Estimates, from a fitted model

Figure 3. Structure of CaCoF6, whose ML-estimated bulk modulus K is 19.0 gigapascals.